Crystal	Symmetry	Functional	Result
Cs3BP2	C2/c	ML-HSE06 hybrid DFT	optical polarizability 27 Å³ per formula unit
monoclinic ThTiGe2	P2_1/m, monoclinic	ML-r2SCAN meta-GGA	magnetization M 0.00 μB per atom